{"compound": "BeCN2", "space_group": "I-42d", "method": "ML-DFT-r2SCAN", "εs": 6.9}